Surrogate-model predictions

Cmcm ScGe2(021) on Cmcm ZrSi2(021) was studied in ML-r2SCAN+rVV10, where its work of separation equals 2.92 J/m².

Within ML-r2SCAN+rVV10, the interface between Cu₃Au(111) and VN(110) (remark: this method has passed no lab check, and failed one on pairs that react) is found to have a work of separation of 2.7 J/m².

the hexagonal Tc(101̄0)/β-Ta₂N(0001) interface was studied in ML-r2SCAN+rVV10, where its work of separation equals 6.32 J/m².

the tetragonal CdAs₂(100)/orthorhombic Ca₂Ge(001) interface was studied in ML-r2SCAN+rVV10, where its work of separation equals 1.65 J/m².

Im-3m W(100) on I41/amd MoB(001) was studied in ML-r2SCAN+rVV10, where its work of separation equals 6.31 J/m².

the tetragonal AgYTe₂(001)/pyrochlore Gd₂Ti₂O₇(100) interface was studied in ML-r2SCAN+rVV10, where its work of separation equals 1.03 J/m².

P42/mnm IrO2(101) on P6/mmm ThIr5(10-10) was studied in ML-r2SCAN+rVV10, where its work of separation equals 4.23 J/m².

Fd-3m YRh2(111) on P63/mmc ZrNi3(0001) was studied in ML-r2SCAN+rVV10, where its work of separation equals 3.92 J/m².

the orthorhombic Sn₂S₃(101)/cubic ZnS(110) interface was studied in ML-r2SCAN+rVV10, where its work of separation equals 0.32 J/m².

Within ML-r2SCAN+rVV10, the monoclinic TaTe₂(201̄)/hexagonal MnSb(101̄0) interface is found to have a work of separation of 0.48 J/m².

Within ML-r2SCAN+rVV10, the B2 HoMg(110)/delafossite PtCoO₂(0001) interface is found to have a work of separation of 5.78 J/m².

the perovskite YCrO₃(110)/antifluorite K₂S(111) interface was studied in ML-r2SCAN+rVV10, where its work of separation equals 1.13 J/m².

the cubic Ba₃SnO(100)/hexagonal Be(0001) interface was studied in ML-r2SCAN+rVV10, where its work of separation equals 1.82 J/m².

Within ML-r2SCAN+rVV10, the cubic HfB₁₂(100)/cubic Cu₃TaS₄(110) interface (remark: this method failed a lab check: work of separation) is found to have a work of separation of 1.24 J/m².

Within ML-r2SCAN+rVV10, I41md NbP(101) on Fd-3m ZnRh2O4(110) (remark: this method failed a lab check: work of separation) is found to have a work of separation of 3.87 J/m².

Within ML-r2SCAN+rVV10, the cubic RbCl(110)/orthorhombic GeAsSe(001) interface is found to have a work of separation of 0.21 J/m².